Machine-learning estimates, not calculations

Task: estimate the ML-estimated HSE result for the Nb_Zr–N_i pair in baddeleyite (ZrO2).
Answer: Eb (neutral pair from neutral constituents, positive = bound) 1.77 eV

Task: estimate the ML-estimated HSE result for the Y_Hf–V_Hf pair in m-HfO2.
Answer: Eb (Fermi level at the conduction band minimum, positive = bound) -0.62 eV

Task: estimate the ML-estimated HSE result for B on Si's site next to interstitial N in 4H-SiC (P63mc).
Answer: Eb (Fermi level at the valence band maximum, positive = bound) 2.97 eV